* gadolinium arsenide (GdAs) in Fd-3, cubic: ML-r2SCAN G 50 GPa
* CuNi2O4 in Fd-3m: ML-r2SCAN+U G 52 GPa